Machine-learning estimates, not calculations

Within ML-predicted r2SCAN+rVV10, Sb₂Te₂Se(0001) [R-3m] on RbSmO₂(0001) [R-3m] is found to have an interfacial work of separation of 0.31 J/m2.
Cu(100) [Fm-3m] on Cs₂S(100) [Pnma] was studied in ML-predicted r2SCAN+rVV10 (remark: this method failed a lab check: work of separation), where its interfacial work of separation equals 0.5 J/m2.
Within ML-predicted r2SCAN+rVV10, Cmcm Hf3AlN(001) on R-3m RbNdS2(0001) (remark: this method failed a lab check: work of separation) is found to have an interfacial work of separation of 0.27 J/m2.
Within ML-predicted r2SCAN+rVV10, CuZn(110) on TiSi2(001) (C49 structure) (remark: this method has passed no lab check, and failed one on pairs that react) is found to have an interfacial work of separation of 2.56 J/m2.
Within ML-predicted r2SCAN+rVV10, Al(110) [Fm-3m] on MgS(100) [Fm-3m] (remark: this method failed a lab check: work of separation) is found to have an interfacial work of separation of 0.42 J/m2.
Within ML-predicted r2SCAN+rVV10, Cr₅B₃(101) [I4/mcm] on FeCo(110) [Pm-3m] is found to have an interfacial work of separation of 5.06 J/m2.
Within ML-predicted r2SCAN+rVV10, Fm-3m ThSe(100) on F-43m YPtSb(100) (remark: this method failed a lab check: work of separation) is found to have an interfacial work of separation of 1.17 J/m2.
ZrC(100) [Fm-3m] on BaMg₂Sb₂(0001) [P-3m1] was studied in ML-predicted r2SCAN+rVV10 (remark: this method failed a lab check: work of separation), where its interfacial work of separation equals 1.21 J/m2.
P-3m1 Ta2C(0001) on Pm-3m YMg(100) was studied in ML-predicted r2SCAN+rVV10, where its interfacial work of separation equals 2.91 J/m2.
Within ML-predicted r2SCAN+rVV10, Pt(001) on a VC(001) substrate (remark: this method has passed no lab check, and failed one on pairs that react) is found to have an interfacial work of separation of 3.25 J/m2.
Cu(110) [Fm-3m] on YSi₂(10-10) [P6/mmm] was studied in ML-predicted r2SCAN+rVV10, where its interfacial work of separation equals 2.83 J/m2.
InP(111)B [F-43m] on Ca₂PI(0001) [R-3m] was studied in ML-predicted r2SCAN+rVV10, where its interfacial work of separation equals 0.26 J/m2.
Within ML-predicted r2SCAN+rVV10, Fm-3m Cs2ZrCl6(100) on Fm-3m Rb2PtCl6(100) is found to have an interfacial work of separation of 0.29 J/m2.
AgMg(110) on a Pd₂Si(0001) substrate was studied in ML-predicted r2SCAN+rVV10 (remark: this method has passed no lab check, and failed one on pairs that react), where its interfacial work of separation equals 2.4 J/m2.
Within ML-predicted r2SCAN+rVV10, ScS(100) [Fm-3m] on Hf₅Si₃(10-10) [P6₃/mcm] is found to have an interfacial work of separation of 2.23 J/m2.
Within ML-predicted r2SCAN+rVV10, Pd₂B(110) [Pnnm] on Co₂FeAl(100) [Fm-3m] is found to have an interfacial work of separation of 3.41 J/m2.
Within ML-predicted r2SCAN+rVV10, TiGa₃(001) [I4/mmm] on Er(0001) [P6₃/mmc] is found to have an interfacial work of separation of 3.16 J/m2.
Co(0001) on a TiSi(110) substrate was studied in ML-predicted r2SCAN+rVV10 (remark: this method has passed no lab check, and failed one on pairs that react), where its interfacial work of separation equals 3.5 J/m2.
LaPt₂(110) [Fd-3m] on ZrSe₃(001) [P2₁/m] was studied in ML-predicted r2SCAN+rVV10 (remark: this method failed a lab check: work of separation), where its interfacial work of separation equals 1.6 J/m2.
TaSi₂(10-10) [P6₄22] on GaP(110) [F-43m] was studied in ML-predicted r2SCAN+rVV10 (remark: this method failed a lab check: work of separation), where its interfacial work of separation equals 1.97 J/m2.
TaSb₂(001) [C2/m] on PrB₆(111) [Pm-3m] was studied in ML-predicted r2SCAN+rVV10, where its interfacial work of separation equals 2.28 J/m2.
Within ML-predicted r2SCAN+rVV10, Fd-3m Bi2Ir2O7(111) on Fm-3m Rh(111) is found to have an interfacial work of separation of 2.78 J/m2.
Within ML-predicted r2SCAN+rVV10, Mo(110) on Bi2O3(010) (bismite structure) (remark: this method failed a lab check: a work of adhesion's change between two substrates) is found to have an interfacial work of separation of 1.52 J/m2.
MoB(001) [I4₁/amd] on MgF₂(100) [P4₂/mnm] was studied in ML-predicted r2SCAN+rVV10 (remark: this method failed a lab check: work of separation), where its interfacial work of separation equals 0.81 J/m2.